Within ML-r²SCAN, Fe₂Ga₆Mn₃Pd (Cmcm) is found to have an elastic constant C12 of 81 GPa. Sr12Al6Zn2Ga15Pd3 (Pmm2) was studied in ML-r²SCAN, where its elastic constant C12 equals 29 GPa. CaHg₂O₄ (P4₃32) was studied in ML-r2SCAN+U, where its elastic constant C12 equals 70 GPa. As₂CaMnPd (I4̄m2) was studied in ML-r²SCAN, where its elastic constant C12 equals 48 GPa. Within ML-r²SCAN, Cu₄MgPt (F4̄3m) is found to have an elastic constant C12 of 115 GPa. Within ML-r²SCAN, Al₁₀CaNi₂Sn₈Y₂ (P3m1) is found to have an elastic constant C12 of 46 GPa. YGePd2 (P4/mmm) was studied in ML-r²SCAN, where its elastic constant C12 equals 101 GPa. Within ML-r²SCAN, Sc3Be2NiIr (Cmc21) is found to have an elastic constant C12 of 82 GPa. Pd₄SbSn (Pnma) was studied in ML-r²SCAN, where its elastic constant C12 equals 128 GPa. Within ML-r²SCAN, AlB₈Ir₆Y (Cmcm) is found to have an elastic constant C12 of 171 GPa. Within ML-r²SCAN, Ca3ZnC (Pm-3m) is found to have an elastic constant C12 of 19 GPa. Within ML-r²SCAN, As₂CaGa₂O₇ (R3̄) is found to have an elastic constant C12 of 66 GPa. CeMgPd2Al (P4/nmm) was studied in ML-r²SCAN, where its elastic constant C12 equals 65 GPa. Ag₇Al₁₆AuC₈ (Pm3̄m) was studied in ML-r²SCAN, where its elastic constant C12 equals 94 GPa. Within ML-r²SCAN, GeRh₇ (Fm3̄m) is found to have an elastic constant C12 of 207 GPa. Within ML-r2SCAN+rVV10, AgIn5Te8 (C2) is found to have an elastic constant C12 of 24 GPa. Within ML-r²SCAN, Mo₅Ti₂V₂ (P1) is found to have an elastic constant C12 of 155 GPa. Within ML-r²SCAN, Al₆HfNi₄ (I4̄2m) is found to have an elastic constant C12 of 79 GPa. Within ML-r²SCAN, C15H11N3O3 (Cc) is found to have an elastic constant C12 of 11 GPa. Within ML-r2SCAN+U, Ca₂CrFeO₃Se₂ (P1̄) is found to have an elastic constant C12 of 56 GPa. Within ML-r²SCAN, AgF₈SrV₂ (I4̄) is found to have an elastic constant C12 of 65 GPa. Within ML-r²SCAN, AgC₂PdZr₄ (Imm2) is found to have an elastic constant C12 of 96 GPa. Within ML-r²SCAN, Au₂YZn (Fm3̄m) is found to have an elastic constant C12 of 100 GPa. Within ML-r2SCAN and PBEsol+U, Be₂H₂₁La₂Mg₄Y (Pmmn) is found to have an elastic constant C12 of 30 GPa.